A fitted model's guesses.

We ran ML-r2SCAN on Hf(BH₄)₂F₂ (I-4) and found that its hole mass is 1.9 m_e.